* NaLiSnO2 (space group P-1), at 300 K: ML-r2SCAN+U thermal-conductivity-weighted median phonon lifetime 10.8 ps
* Cs$_3$Na$_3$In$_{11}$F$_{27}$ (space group No. 194), at 300 K: ML-r²SCAN thermal-conductivity-weighted median phonon lifetime 6.3 ps
* Ce$_5$Zn$_6$Cu$_4$O$_{20}$ (space group No. 13), at 300 K: ML-r²SCAN thermal-conductivity-weighted median phonon lifetime 12.7 ps
* Sr2CeSe4 (space group #55), for T = 300 K: ML-r²SCAN thermal-conductivity-weighted median phonon lifetime 10.1 ps
* Ra$_2$Pd$_2$GaF$_{12}$ (space group No. 2), at 300 K: ML-r²SCAN thermal-conductivity-weighted median phonon lifetime 5.6 ps
* FeCoSnO4 (space group P21), at 300 K: ML-r2SCAN+U thermal-conductivity-weighted median phonon lifetime 21.7 ps
* praseodymium oxybromide (PrOBr) (space group No. 129), at 300 K: ML-r²SCAN thermal-conductivity-weighted median phonon lifetime 7.7 ps
* NdNbO4 (space group C2/c), at 300 K: ML-r²SCAN thermal-conductivity-weighted median phonon lifetime 3.96 ps
* manganese(II) hexafluorotitanate (MnTiF$_6$) (space group No. 2), at 300 K: ML-r²SCAN thermal-conductivity-weighted median phonon lifetime 1.70 ps
* CaAgScSe3 (space group P21/m), at 300 K: ML-r²SCAN thermal-conductivity-weighted median phonon lifetime 5.7 ps
* Li$_3$Se$_4$ (space group No. 2), at 300 K: ML-r2SCAN+rVV10 thermal-conductivity-weighted median phonon lifetime 6.4 ps
* BeSc$_2$S$_4$ (space group No. 227), at 300 K: ML-r2SCAN+rVV10 thermal-conductivity-weighted median phonon lifetime 20.8 ps
* RaAu$_2$SiS$_4$ (space group No. 23), at 300 K: ML-r2SCAN+rVV10 thermal-conductivity-weighted median phonon lifetime 14.6 ps
* Ti$_2$N$_2$S (space group No. 164), at 300 K: ML-r²SCAN thermal-conductivity-weighted median phonon lifetime 5.5 ps
* GePo$_2$O$_2$(P$_2$O$_7$)$_2$ (space group No. 14), at 300 K: ML-r2SCAN+U thermal-conductivity-weighted median phonon lifetime 7.9 ps
* CsMnIrH$_6$ (space group No. 129), at 300 K: ML-r²SCAN thermal-conductivity-weighted median phonon lifetime 11.3 ps
* Ni$_2$FeAsO$_6$ (space group No. 1), at 300 K: ML-r2SCAN+U thermal-conductivity-weighted median phonon lifetime 12.1 ps
* Tc4P6N12S (space group I-43m), at 300 K: ML-r²SCAN thermal-conductivity-weighted median phonon lifetime 56 ps
* Na$_6$Li$_2$Hf$_3$SnS$_{12}$ (space group No. 36), at 300 K: ML-r²SCAN thermal-conductivity-weighted median phonon lifetime 6.4 ps
* Hg$_5$In$_2$S$_8$ (space group No. 5), at 300 K: ML-r²SCAN thermal-conductivity-weighted median phonon lifetime 10.2 ps
* MgAl$_2$I$_8$ (space group No. 12), at 300 K: ML-r2SCAN+rVV10 thermal-conductivity-weighted median phonon lifetime 8.2 ps
* Cs$_2$Tl$_4$Sn$_2$GeO$_9$ (space group No. 63), at 300 K: ML-r²SCAN thermal-conductivity-weighted median phonon lifetime 5.3 ps
* magnesium metatitanate (MgTiO$_3$) (space group No. 148), at 300 K: ML-r²SCAN thermal-conductivity-weighted median phonon lifetime 8.4 ps
* Cs2ZnGeS4 (space group #70), for T = 300 K: ML-r2SCAN+rVV10 thermal-conductivity-weighted median phonon lifetime 4.5 ps
* CoNi$_2$Ge$_4$BiO$_{13}$ (space group No. 1), at 300 K: ML-r2SCAN+U thermal-conductivity-weighted median phonon lifetime 8.9 ps
* Pm$_{14}$P$_{20}$Se$_{21}$S$_3$ (space group No. 194), at 300 K: ML-r2SCAN+rVV10 thermal-conductivity-weighted median phonon lifetime 11.8 ps
* CsNdHgSe$_3$ (space group No. 63), at 300 K: ML-r2SCAN+rVV10 thermal-conductivity-weighted median phonon lifetime 8.5 ps
* RaNiF$_4$ (space group No. 36), at 300 K: ML-r2SCAN+U thermal-conductivity-weighted median phonon lifetime 7.5 ps
* magnesium orthotellurate (Mg$_3$TeO$_6$) (space group No. 146), at 300 K: ML-r²SCAN thermal-conductivity-weighted median phonon lifetime 12.4 ps
* SrYAgS$_3$ (space group No. 11), at 300 K: ML-r2SCAN+rVV10 thermal-conductivity-weighted median phonon lifetime 9.4 ps
* La$_8$Nb$_7$In$_{14}$Mo$_2$O$_{48}$ (space group No. 7), at 300 K: ML-r2SCAN+U thermal-conductivity-weighted median phonon lifetime 11.9 ps
* Na2LaNdTe4 (space group Cm), at 300 K: ML-r2SCAN+rVV10 thermal-conductivity-weighted median phonon lifetime 9.6 ps